| Compound | Symmetry | Case | Functional | Result |
|---|---|---|---|---|
| Ag2CoF4 | C2 | - | ML-DFT (r2SCAN) | distance to the next valence band 0.025 eV |
| La12Pt5Sn | Pmmn | - | ML-DFT (r2SCAN) | mean interband ε2 from 800 to 2500 nm 42.4 |
| Ba3PbTa2O9 | No. 164 | - | ML-r²SCAN+U shifted to the HSE06 gap | onset of direct absorption at 10 per μm 4.45 eV |
| DyHfCuNi2Rh2 | No. 47 | - | ML-DFT (r2SCAN) | states at the Fermi level 0.508 per eV per atom |
| Si3HfVSe8 | No. 160 | calculated at 300 K | ML-DFT (r2SCAN) | lattice thermal diffusivity 3.41 mm²/s |
| MgNbHfS4 | Pmmn | - | ML-DFT (r2SCAN) | reflectance (650 nm) 26.8 % |
| MgRuRhGe | No. 216 | - | ML-DFT (r2SCAN) | states at the Fermi level 0.289 per eV per atom |
| Cd4(BH4)Br7 | P3m1 | - | ML-r²SCAN + SOC | valence spin splitting coefficient α 0.1316 eV Å |